Estimates, from a fitted model

Columns: ML-estimated hardness H [gigapascals]; ML-estimated formation enthalpy [eV/atom]; ML-estimated Debye θ [K]; ML-estimated average volume per atom [Å³]; ML-estimated compression modulus [GPa]
Mo11Pt8: 7.3, -0.26, 376, 15.22, 291
CaPrAg5S5: 1.32, -0.96, 220, 21.3, 61
TbLaO4: 8.1, -3.56, 426, 13.86, 165
HoAl3C3: 12.0, -0.50, 673, 12.39, 164
MgSiP0.2N1.8Yb0.02O0.03: 15.7, -1.29, 781, 11.61, 162
TaNbMnCrW: 8.5, -0.07, 337, 15.18, 228
Bi1.4Sc0.6S3: 1.73, -0.84, 222, 23.9, 48.2
Cd2ErO2: 3.49, -2.05, 274, 16.05, 97